Machine-learning estimates for possibly hypothetical materials.

[ML-r²SCAN] Y2Hf2O5Se2 (I4/mmm, No. 139): band strength A of the most intense IR absorption = 3532 km/mol